{"compound": "MgMn₂Se₃", "space_group": "Imm2", "method": "ML-DD-RSH-CAM with spin-orbit coupling", "estimated band gap [eV]": 3.86}
{"compound": "Sr₂Ca₇B₄₂Pd₂₈Pb", "space_group": "P2₁/c", "method": "ML-hybrid DFT (HSE06)", "estimated band gap [eV]": 0.00}
{"compound": "Rb2LiAlSb2", "space_group": "Ibam", "method": "ML-hybrid DFT (HSE06)", "estimated band gap [eV]": 1.64}
{"compound": "PaAsO₅", "space_group": "C2/c", "method": "ML-DD-r2SCANH with spin-orbit coupling", "estimated band gap [eV]": 6.18}